Rough figures, taken from calculations and perturbed at random.

The binding energy (positive if they attract) (Ge_Si(0) + Mg_Si(-2) → Ge_Si–Mg_Si(-2)) for a complex of silicon-site magnesium and silicon-site germanium in α-quartz SiO2 (P3221, #154), according to approximate PBE0, is 0.08 eV.
Entry for Ga on Zn's site next to N on O's site in InGaZnO4 (P2/m, an ordered alloy): approximate DFT-HSE06 metastable transition level above valence band (+3/+2) = 0.77 eV.
Approximate DFT-r2SCAN predicts the migration barrier (in all three dimensions) for In_i diffusion in rutile TiO2 (P42/mnm, #136, charge state +3) (remark: In r2SCAN a form with the displaced host atom further from the guest, or the host further rearranged, lies up to 0.5 eV below the lowest compact form) to be 0.9 eV.
For the Ti (11-20)–1L-SnO interface (remark: the sheet didn't stay whole), we find the approximate r²SCAN+rVV10 unrelaxed work of separation to be about 2.37 J/m².
Approximate r²SCAN (VASP, on a learned potential's structure, coarse mesh) puts the segregation energy per defect for a Σ5(310) grain boundary in Cu with O in hole 1 and O in hole 2 and O in hole 3 at -0.90 eV.
In approximate DFT-HSE06, the conduction band offset (In0.5Ga0.5As less InP) associated with the interface between In0.5Ga0.5As and the InP(001) substrate is -0.4 eV.
As for a complex of silicon-site carbon and silicon-site arsenic in zinc-blende SiGe (ordered alloy structure) (remark: As_Si–C_Si(+1) can rearrange into a lower defect; at or just beyond a band edge in HSE06), the transition level above valence band (+1/0) with approximate DFT-r2SCAN comes out at about 0.92 eV.
Property: partition energy (inside Ge less inside Si); system: O as an interstitial at the interface of Ge on Si(001) (1.69×10¹⁴ per cm²) (remark: a nearly equal site gives another shift); approximate DFT-r2SCAN value: about 1.61 eV.
Within the approximate r²SCAN+rVV10 with HSE06 band edges approximation, the valence offset (film less substrate) for tetragonal AlInAs2 (100) [zincblende (110)]/orthorhombic CaB2O4 (001) takes the value about 3.04 eV.
